# Values estimated by a neural network (not simulated directly)

[ML-DFT (r2SCAN)] MgNb4O11 [P6322]: static k value = 99
[ML-DFT (r2SCAN)] SrY2SnPt11 [P-1]: estimated electronic band gap = 0.0 eV